formula	space group	theory	remark	predicted band gap E$_{g}$ [eV]
Ag$_{2}$AlInSe$_{4}$	Pmn2$_{1}$, no. 31	ML-HSE06	-	1.39
NiSbSr$_{2}$	P4$_{2}$/nnm, no. 134	ML-HSE06	-	0.00
Sr2CV11O22	I4/m	ML-HSE06	-	1.90
Cd$_{2}$Ge$_{6}$Nd$_{2}$O$_{9}$Pa$_{2}$	I4$_{1}$/amd, no. 141	ML-HSE06	4f levels left out	0.00